Compound  Space group  Method  Result
Mg6BaGe2 (10-1)  C2/m  ML-r2SCAN  work function 3.13 eV
C2H9N4O5As  P-1  ML-r²SCAN+rVV10  estimated band gap 4.98 eV